Within ML-DFT-HSE06, AgIn$_2$AsSe$_2$ (space group I$\bar{4}$m2) is found to have a refr. index of 2.93.
Mn$_2$Co$_3$Sb (space group R$\bar{3}$m) was studied in ML-DFT-r2SCAN, where its DOS at E$_F$ equals 0.463 per eV per atom.
Within ML-DFT-r2SCAN, Ba$_4$MgGa$_2$ (space group P6$_3$mc) is found to have an imaginary dielectric function ε$_2$ (interband only) at 0.75 eV of 32.8.
CaGe4Te5 (space group Immm) (at 300 K) was studied in ML-r2SCAN+rVV10, where its 4ph percentage of the scattering rate of heat-carrying modes equals 20.1.